| Formula | Space group | Case | Theory | Work function [eV] |
|---|---|---|---|---|
| cubic AgBiCa(110) surface | #216 | - | ML-DFT-r2SCAN | 3.54 |
| rhombohedral Fe4Ir(10-17) surface | #166 | - | ML-DFT-r2SCAN | 4.61 |
| SnTa2S6 | P-31m | (0001) surface | ML-r2SCAN+rVV10 | 5.02 |
| cubic HgYb(100) surface | #221 | - | ML-DFT-r2SCAN | 3.71 |
| monoclinic B2La4P5(31-1) surface | #12 | - | ML-DFT-r2SCAN | 3.22 |
| orthorhombic B2NbNi(101) surface | #62 | - | ML-DFT-r2SCAN | 4.32 |
| tetragonal Pd3Ti4(103) surface | #139 | - | ML-DFT-r2SCAN | 3.93 |
| Ti4AuZnC2 | P-6m2 | (0001) surface | ML-DFT-r2SCAN | 4.40 |
| orthorhombic GaMnTa(101) surface | #62 | - | ML-DFT-r2SCAN | 4.36 |
| CaNi4Zn | P-6m2 | (10-13) surface | ML-DFT-r2SCAN | 3.78 |
| cubic AlSc3(310) surface | #223 | - | ML-DFT-r2SCAN | 3.43 |
| BaFe2As2 | I4/mmm | (103) surface | ML-DFT-r2SCAN | 3.42 |
| monoclinic BiCd7O16Pb8(120) surface | #12 | - | ML-DFT-r2SCAN | 3.33 |
| monoclinic As5Ta6(110) surface | #12 | - | ML-DFT-r2SCAN | 3.99 |
| orthorhombic CGaHf3(011) surface | #63 | - | ML-DFT-r2SCAN | 3.73 |
| trigonal AlCu2Ho(10-10) surface | #164 | - | ML-DFT-r2SCAN | 3.20 |
| rhombohedral C2NdTa(10-14) surface | #166 | - | ML-r2SCAN+rVV10 | 3.48 |
| CrZn4 | Im-3m | (110) surface | ML-DFT-r2SCAN | 4.08 |
| tetragonal FeGeSr(111) surface | #129 | - | ML-DFT-r2SCAN | 3.14 |
| trigonal P3PdSn4(10-12) surface | #164 | - | ML-DFT-r2SCAN | 4.50 |
| rhombohedral As2Rb6Rh(01-12) surface | #166 | - | ML-DFT-r2SCAN | 1.79 |
| CaGe | Cmcm | (001) surface | ML-DFT-r2SCAN | 3.32 |
| cubic Au3Ti(110) surface | #221 | - | ML-DFT-r2SCAN | 4.68 |
| orthorhombic N2Ni3Sr2(101) surface | #64 | - | ML-DFT-r2SCAN | 2.89 |
| CeSc3Co4Ge4 | C2/m | (11-1) surface | ML-DFT-PBEsol | 3.30 |
| Hf3TiC4 | C2/m | (101) surface | ML-DFT-r2SCAN | 4.17 |
| V2Ru4AlSn | P4/mmm | (113) surface | ML-DFT-r2SCAN | 4.32 |
| MoPt5 | P4/m | (211) surface | ML-DFT-r2SCAN | 5.31 |
| trigonal germanium ditelluride(01-13) surface | #164 | - | ML-vdW-DF-cx | 4.91 |
| tetragonal ordered AlSb0.5As0.5(001) surface | #129 | - | ML-DFT-r2SCAN | 4.85 |
| cubic B2Be3Ni4Pd12Pt5(210) surface | #225 | - | ML-DFT-r2SCAN | 4.80 |
| monoclinic Hf5O2Zr2(20-3) surface | #12 | - | ML-DFT-r2SCAN | 3.71 |